1. Ag2HgSnTe3S [Cm], Sb on Sn's site, in the growth that favours it most: ML-r2SCAN+rVV10 with HSE06 band edges (remark: further charges may be stable) ΔHf (EF = E_VBM + Eg/2) 0.63 eV